Approximate values from a learned model for real and hypothetical materials (not simulated directly).

Q: What does ML-HSE06 hybrid DFT give for Gd3Nb3Si2GeN12 (Fdd2)?
A: The high-frequency dielectric constant is 7.38.

Q: What does ML-r2SCAN with HSE06 band edges give for In on Hg's site in AgHg2InS4 (I-42m) (remark: further charges may be stable)?
A: The (0/+) CTL above the VBM is 0.86 eV.

Q: What does ML-r2SCAN+rVV10 with HSE06 band edges give for the ZnSnF₆(011̄2) (R3̄)/AlP(110) (F4̄3m) heterointerface?
A: The band offset VBM(ZnSnF₆) − VBM(AlP) is -4.60 eV.

Task: estimate the ML-r2SCAN+rVV10 result for Mg₁₆OSe₈S₇ (I4̄2m).
Answer: predicted bandgap energy 3.16 eV

Task: estimate the ML-r2SCAN meta-GGA result for Au₅Sc₆(101) surface (Immm).
Answer: surface formation energy 1.27 J m-2

Q: What does ML-r2SCAN+rVV10 give for Ba4SrSe3O11 (R-3m)?
A: The modulus of rigidity is 28.7 GPa.

Task: estimate the ML-r2SCAN+rVV10 result for the Pd₃Te₂(010) (Cmcm)/4H SiC(112̄0) interface (remark: this method failed a lab check).
Answer: work of separation W_sep 2.11 J m-2

Task: estimate the ML-r2SCAN meta-GGA result for the (011) surface of Ta2NbC3 (Immm).
Answer: surface formation energy 2.76 J m-2

Task: estimate the ML-r2SCAN+rVV10 result for SbAs₇Pt₈ (Pm3̄m).
Answer: B_0 159 GPa

Task: estimate the ML-r2SCAN+rVV10 result for monolayer WS2 on Os(0001).
Answer: unrelaxed work of adhesion 1.35 J m-2

Task: estimate the ML-r2SCAN meta-GGA result for HfZr₃Hg₄O₁₂ (Cm).
Answer: effective mass of holes 2.38 m_e

Q: What does ML-r2SCAN+rVV10 with HSE06 band edges give for the ThGe(100) (Fm3̄m)/La₂Si₂O₇(011) (P2₁/c) contact (remark: this method failed a lab check)?
A: The E_c − E_F at the interface is 2.90 eV.

Q: What does ML-HSE06, on the structure from r2SCAN give for Mg₃Mo₂O₁₁Te (C2/m)?
A: The high-frequency dielectric constant is 3.55.

Task: estimate the ML-HSE06 hybrid DFT result for CuMn₇O₈ (P4/mmm).
Answer: high-frequency dielectric constant 5.03

Task: estimate the ML-r2SCAN meta-GGA result for Cu₁₁SnSb₁₄Au(102̄) surface (P2₁).
Answer: surface formation energy 0.48 J m-2

Task: estimate the ML-HSE06 + SOC result for In0.75Ga0.25As0.4375P0.5625/Zn0.4375Cd0.5625S0.6875Te0.3125 on InP(001) (remark: this method failed a lab check).
Answer: band offset VBM(In₀.₇₅Ga₀.₂₅As₀.₄₃₇₅P₀.₅₆₂₅) − VBM(Zn₀.₄₃₇₅Cd₀.₅₆₂₅S₀.₆₈₇₅Te₀.₃₁₂₅) 0.29 eV